Estimates, from a fitted model

Each compound, then its ML-estimated highest phonon frequency ω_max [cm⁻¹]
As₈Te₉ | 186
MnI₂O₇ | 866
NdFe₃Sc₄O₁₂ | 702
F₂ | 1108
Sr₄SmSb₃O₅ | 546
Tb₁₁Si₄S₂₂ | 506
Ca₃GaSbO₃ | 629
ZrC₀.₄₉₂N₀.₃₂₈ | 610
C₄Br₂OS | 2058
Fe₀.₅Mn₀.₅S | 356
Rb₄BaP₂ (space group R3̄m, no. 166) | 217
Ti(WO₄)₂ (space group P2₁3, no. 198) | 1048
Rb₃NdF₆ | 403
ZnTeO₄ | 803
Sr1.95Mn0.05MgWO6 | 867
BaTiN₂ | 796
YFeP | 349
K₄PrYPbO₇ | 526
CaGe₂(BO₄)₂ | 1123
CsTi₀.₂₅C₂Cu₀.₇₅ | 1825
Ta₂SFe₁₄ | 379
FeSbMoO7 | 946
OCl (space group P2₁/c, no. 14) | 905
EuOF | 453
Cs1.92Rb0.08PtF6 | 585
Ti9H10O4 (space group P1) | 1333
Cs₂V₃Mg₇ | 314
Hf₀.₈₅Zr₀.₁₅SiO₄ | 1025
Cu1.2Tl0.8CdGeS4 | 398
LuH₁.₉₆N₀.₀₁₉C₀.₀₀₁ (space group Fm3̄m, no. 225) | 1252
Nb0.97Zr0.03As | 279
GeH₂I₆O₁₈ (space group R3̄, no. 148) | 1402